# Learned estimates of DFT results for real and hypothetical materials (not calculations)

Crystal  Space group  Method  Plasma energy ħω_p [eV]
tetragonal Pt₂SrGe₂  I4/mmm  ML-DFT (r2SCAN)  5.41